Predictions of a model fitted to DFT:

| formula | symmetry | case | functional | remark | result |
|---|---|---|---|---|---|
| zinc lead iodide ZnPbI4 | P2/m | (100)-oriented surface | ML-r2SCAN meta-GGA | - | ionisation energy 6.49 eV |
| Pb(001)/MoB(112) (α-MoB structure) stack | - | - | ML-r2SCAN+rVV10 | this method failed a lab check | work of separation (WoS) 1.61 J m-2 |